Estimates, from a fitted model

For each compound: ML-estimated total thermal conductivity [W/(m K)]; ML-estimated volume per atom [Å³]
Br2CsNa: 0.72, 35
InO3Rh: 8.0, 11.1
Al4GeTe7: 1.15, 31
In4S3Se3: 1.40, 26
C3Rh3Tb (P63/mmc): 11.9, 12.6
Ba4O10Zr3: 2.79, 15.7
P0.05As0.95: 3.98, 23
GeO2Sr: 2.37, 16.8
GeC (germanium carbide): 536, 11.9
ScAg9Te6: 0.281, 24
BaBiPbSe3F: 0.59, 28
Se5Y2Zr (Pnma): 1.29, 23
Hf0.85Zr0.15Ge: 8.3, 18.2
NiSi0.94Ge0.06N2Sm0.02O0.03: 15.0, 10.2
Ba0.59Sr0.41Si2: 14.1, 25
Br0.94F0.06Rb: 1.75, 40